ML-r²SCAN gives bismuth magnesium vanadium oxide (BiMg2VO6) in Pnma, no. 62 a me* of 3 m₀.
ML-r2SCAN+rVV10 gives lithium yttrium sulfide (Li3YS3) in C2/m, no. 12 a me* of 0.7 m₀.
ML-r²SCAN gives barium calcium vanadium oxide (BaCaV2O7) in Pnma, no. 62 a me* of 6 m₀.
ML-r2SCAN+U gives MgV5B4O16 in P4/m a me* of 5 m₀.
ML-r2SCAN+U gives calcium yttrium nickel fluoride (CaYNiF7) in Pnma, no. 62 a me* of 32 m₀.
ML-r2SCAN+rVV10 predicts that CF4 (carbon tetrafluoride) in P21/c, no. 14 has a me* of 0.9 m₀.
ML-r2SCAN+U predicts that CuGeF6 in P-1 has a me* of 19 m₀.
ML-r2SCAN+rVV10 predicts that C15H14O6 in P21, no. 4 has a me* of 10 m₀.
ML-r²SCAN gives beryllium zinc phosphide (BeZn2P2) in I41/amd, no. 141 a me* of 0.3 m₀.
ML-r²SCAN gives Y2(SeO3)3 (yttrium selenite) in Aem2, no. 39 a me* of 2.1 m₀.
ML-r²SCAN predicts that sodium lithium lead fluoride (NaLiPbF6) in P-31c, no. 163 has a me* of 1.1 m₀.
ML-r2SCAN+U predicts that potassium uranium oxide (K5UO5) in C2/m, no. 12 has a me* of 1.0 m₀.
ML-r2SCAN+rVV10 predicts that BaSnAs2 in I-42d has a me* of 0.3 m₀.
ML-r2SCAN+U predicts that potassium manganese tin bromide (K2MnSnBr6) in R-3, no. 148 has a me* of 0.8 m₀.
ML-r2SCAN+rVV10 predicts that Re3Te4Br in P-1, no. 2 has a me* of 1.4 m₀.
ML-r²SCAN predicts that ZrP2Se6 in R3 has a me* of 1.8 m₀.